CoTeO4 (space group No. 152), Te-on-Co antisite defect (Te_Co), in the growth that favours it most | ML-r²SCAN with HSE06 band edges (remark: further charges may be stable) | defect formation enthalpy with the Fermi energy at midgap 1.51 eV
BeGeAs2 (space group No. 33), As-on-Be antisite defect (As_Be), in the growth that favours it most | ML-r²SCAN+rVV10 with HSE06 band edges (remark: further charges may be stable) | defect formation enthalpy with the Fermi energy at midgap 2.14 eV
ordered Ba0.125Sr2Ca0.875Al2P4 (space group No. 33), Sr vacancy defect (Vac_Sr), in the growth that favours it most | ML-r²SCAN+rVV10 with HSE06 band edges (remark: further charges may be stable) | defect formation enthalpy with the Fermi energy at midgap 1.53 eV
ordered Hg0.5Zn0.5Se (space group No. 15), Hg vacancy defect (Vac_Hg), in the growth that favours it most | ML-r²SCAN with HSE06 band edges (remark: further charges may be stable) | defect formation enthalpy with the Fermi energy at midgap 0.99 eV
CdSiAsP (space group No. 24), P-site O (O_P), in the growth that favours it most | ML-r²SCAN with HSE06 band edges (remark: further charges may be stable) | defect formation enthalpy with the Fermi energy at midgap 2.15 eV
gallium nitride (GaN) (space group No. 186), B interstitial (B_i), in the growth that favours it most | ML-r²SCAN with HSE06 band edges (remark: further charges may be stable) | defect formation enthalpy with the Fermi energy at midgap 4.61 eV
HgCd2S3 (space group No. 44), Cd-site Li (Li_Cd), in the growth that favours it most | ML-r²SCAN with HSE06 band edges (remark: further charges may be stable) | defect formation enthalpy with the Fermi energy at midgap 0.41 eV
germanium nitride (Ge3N4) (space group No. 159), Ge-site Sc (Sc_Ge) | an ML model of the study of a defect (r²SCAN, against HSE06's band edges) (remark: further charges may be stable) | defect formation energy at mid-gap under the most favorable growth conditions 1.92 eV
scandium tantalate (ScTaO4) (space group No. 13), Ni interstitial (Ni_i) | an ML model of the study of a defect (r²SCAN, against HSE06's band edges) (remark: further charges may be stable) | defect formation energy at mid-gap under the most favorable growth conditions 0.97 eV
CaSn2Te3 (space group No. 12), Te-site Mg (Mg_Te), in the growth that favours it most | ML-r²SCAN+rVV10 with HSE06 band edges (remark: further charges may be stable) | defect formation enthalpy with the Fermi energy at midgap 2.51 eV
CaZn3(CO3)4 (space group No. 155), Ca-site Pt (Pt_Ca), in the growth that favours it most | ML-r²SCAN with HSE06 band edges (remark: further charges may be stable) | defect formation enthalpy with the Fermi energy at midgap 1.50 eV
aluminum telluride (Al2Te3) (space group No. 12), Te-site Ag (Ag_Te), in the growth that favours it most | ML-r²SCAN+rVV10 with HSE06 band edges (remark: further charges may be stable) | defect formation enthalpy with the Fermi energy at midgap 1.79 eV
SrMg2N2 (space group P-3m1), Sr vacancy, in the growth that favours it most | ML-r²SCAN with HSE06 band edges (remark: further charges may be stable) | defect formation enthalpy with the Fermi energy at midgap 2.64 eV
germanium disulfide (GeS2) (space group No. 186), S-site F (F_S), in the growth that favours it most | ML-r²SCAN with HSE06 band edges (remark: further charges may be stable) | defect formation enthalpy with the Fermi energy at midgap 0.00 eV
NaLiSe (space group No. 62), Se-site F (F_Se) | an ML model of the study of a defect (r²SCAN+rVV10, against HSE06's band edges) (remark: further charges may be stable) | defect formation energy at mid-gap under the most favorable growth conditions 0.63 eV
Al2GeO5 (space group No. 2), Zn interstitial (Zn_i) | an ML model of the study of a defect (r²SCAN, against HSE06's band edges) (remark: further charges may be stable) | defect formation energy at mid-gap under the most favorable growth conditions 3.48 eV
ordered In0.875Ga0.125P (space group No. 216), In-site Be (Be_In), in the growth that favours it most | ML-r²SCAN+rVV10 with HSE06 band edges (remark: further charges may be stable) | defect formation enthalpy with the Fermi energy at midgap 0.44 eV
magnesium ditelluride (MgTe2) (space group No. 205), Te-site F (F_Te), in the growth that favours it most | ML-r²SCAN with HSE06 band edges (remark: further charges may be stable) | defect formation enthalpy with the Fermi energy at midgap 1.64 eV
Sr3CdGe3IrO12 (space group No. 4), Sr-on-Ge antisite defect (Sr_Ge), in the growth that favours it most | ML-r²SCAN with HSE06 band edges (remark: further charges may be stable) | defect formation enthalpy with the Fermi energy at midgap 3.47 eV
CuMg2InSe4 (space group No. 121), Cu-on-Mg antisite defect (Cu_Mg), in the growth that favours it most | ML-r²SCAN with HSE06 band edges (remark: further charges may be stable) | defect formation enthalpy with the Fermi energy at midgap 0.31 eV
PmLuO3 (space group No. 62), Lu interstitial (Lu_i), in the growth that favours it most | ML-r²SCAN with HSE06 band edges (remark: further charges may be stable) | defect formation enthalpy with the Fermi energy at midgap 2.53 eV
Sb2OF8 (space group No. 15), N interstitial (N_i) | an ML model of the study of a defect (r²SCAN+rVV10, against HSE06's band edges) (remark: further charges may be stable) | defect formation energy at mid-gap under the most favorable growth conditions 4.15 eV
Y3TaO7 (space group C2221), Ni on Ta's site, in the growth that favours it most | ML-r²SCAN with HSE06 band edges (remark: further charges may be stable) | defect formation enthalpy with the Fermi energy at midgap -0.01 eV
InGa35N36 (space group P3m1), In on N's site | an ML model of the study of a defect (r²SCAN, against HSE06's band edges) (remark: further charges may be stable) | defect formation energy at mid-gap under the most favorable growth conditions 5.59 eV
ZrGeO4 (space group I41/a), Cu on Zr's site, in the growth that favours it most | ML-r²SCAN with HSE06 band edges (remark: further charges may be stable) | defect formation enthalpy with the Fermi energy at midgap 1.83 eV
Pb3HfTi2O9 (space group Cm), Ho on Pb's site, in the growth that favours it most | ML-r²SCAN with HSE06 band edges (remark: further charges may be stable) | defect formation enthalpy with the Fermi energy at midgap 0.38 eV
silica (SiO2) (space group No. 62), Si vacancy defect (Vac_Si), in the growth that favours it most | ML-r²SCAN with HSE06 band edges (remark: further charges may be stable) | defect formation enthalpy with the Fermi energy at midgap 5.25 eV
Cu2ZnTiS4 (space group Pc), Cu vacancy, in the growth that favours it most | ML-r²SCAN with HSE06 band edges (remark: further charges may be stable) | defect formation enthalpy with the Fermi energy at midgap 0.13 eV
B7InSb8 (space group No. 216), B-on-In antisite defect (B_In), in the growth that favours it most | ML-r²SCAN+rVV10 with HSE06 band edges (remark: further charges may be stable) | defect formation enthalpy with the Fermi energy at midgap 0.52 eV
LiGdCl4 (space group No. 88), H interstitial (H_i) | an ML model of the study of a defect (r²SCAN, against HSE06's band edges) (remark: further charges may be stable) | defect formation energy at mid-gap under the most favorable growth conditions 1.84 eV
Ca6Sn2O (space group No. 225), Cu interstitial (Cu_i) | an ML model of the study of a defect (r²SCAN, against HSE06's band edges) (remark: further charges may be stable) | defect formation energy at mid-gap under the most favorable growth conditions 1.67 eV
alumina (Al2O3) (space group No. 12), Sn interstitial (Sn_i) | an ML model of the study of a defect (r²SCAN, against HSE06's band edges) (remark: further charges may be stable) | defect formation energy at mid-gap under the most favorable growth conditions 6.60 eV